A fitted model's guesses for real and hypothetical materials

Q: What does ML-r2SCAN with HSE06 band edges give for an O vacancy defect in Tl8HfMo6O24 (C2/m, No. 12) (under the most favorable growth conditions for the defect) (remark: further charges may be stable)?
A: The defect formation energy with EF halfway between the VBM and CBM is 1.27 eV.

Task: estimate the ML model of the study of adsorption in HSE06+D4 (starting from r2SCAN+rVV10's structures) result for a Cs2K2Se(11-20) slab (R-3m, No. 166).
Answer: adsorption energy E_ads of CO calculated using HSE06 with the D4 dispersion correction -0.35 eV

Q: What does ML-HSE06 + SOC give for an In0.5Ga0.5As/Al0.5625Ga0.4375As0.6875P0.3125 heterostructure, pseudomorphic on InP(001) (remark: this method failed a lab check)?
A: The electron barrier from In0.5Ga0.5As into Al0.5625Ga0.4375As0.6875P0.3125 is 0.57 eV.

Task: estimate the ML-r2SCAN with HSE06 band edges result for Ta2C on Si(111) (remark: this method failed a lab check).
Answer: Schottky barrier to the conduction band 0.39 eV

Task: estimate the ML-r2SCAN and HSE06 result for Bi2Cu(SeO3)4 (P21/c, No. 14).
Answer: electronic part of the relative permittivity (εel) 3.79

Q: What does ML-DFT (r2SCAN) give for KNdO2 (R-3m, No. 166)?
A: The mh is 2.71 m0.

Q: What does an ML model of a dielectric-dependent hybrid + SOC give for a potassium niobate/Ba0.5Ca0.5HfO3 heterostructure, pseudomorphic on NaNbO3(001) (remark: this method failed a lab check)?
A: The electron barrier from KNbO3 into Ba0.5Ca0.5HfO3 is 2.79 eV.

Q: What does ML-r2SCAN with HSE06 band edges give for P vacancy in AlB2P3 (Cc) (remark: further charges may be stable)?
A: The (0/−1) defect level above the top of the valence band is 1.35 eV.

Q: What does ML-DFT (r2SCAN) give for Mg4NiGe (Cmce, No. 64)?
A: The intrinsic resistivity at 300 K is 22.5 μΩ-cm.

Q: What does ML-DFT (r2SCAN) give for TaNbNi14 (P4/mmm)?
A: The formation energy per atom is -0.12 eV/atom.

Q: What does ML-DFT (r2SCAN) give for BaMgGa2Al2 (P-3m1, No. 164)?
A: The bulk modulus K is 49.0 GPa.

Task: estimate the ML model of a dielectric-dependent hybrid + SOC result for AgNbO3/Sr0.5Pb0.5Sn0.75Ge0.25O3 on NdScO3(001) (remark: this method failed a lab check).
Answer: hole barrier from AgNbO3 into Sr0.5Pb0.5Sn0.75Ge0.25O3 0.23 eV

Q: What does ML-r2SCAN+rVV10 with HSE06 band edges give for Fm-3m Ag(100) on P4/nmm AgLaOS(102) (remark: this method failed a lab check)?
A: The Schottky barrier to the conduction band is 1.03 eV.

Task: estimate the ML-r2SCAN with HSE06 band edges result for 4H-SiC (000-1) covered by chromium (remark: this method failed a lab check).
Answer: Schottky barrier to the conduction band 1.21 eV

Task: estimate the ML-r2SCAN+rVV10 result for amorphous Zr57Co38Ti5 oxide (remark: a learned potential made the glass).
Answer: gravimetric density 5.48 g/cm^3

Task: estimate the ML-DFT (r2SCAN) result for InGaP2 (110) covered by VCoSi.
Answer: interface energy 1.52 J/m^2